## Hg3PS4Cl (P63mc)
ML-r²SCAN+rVV10 results
E_form: -0.37 eV atom⁻¹

## amorphous Ta55Nb32Zr13 oxide
ML-r²SCAN results
remark: a learned potential made the glass
dielectric constant κ (static): 20.5

## amorphous Cu28Al33Ta32Pb7
ML-r²SCAN results
remark: a learned potential made the glass; the modulus is about 15% above a fully relaxed glass's
Young's modulus of elasticity: 118 GPa

## monolayer PtSe2 on Pd(100)
ML-r²SCAN+rVV10 results
work of adhesion W_adh for rigid separation: 1.79 J m⁻²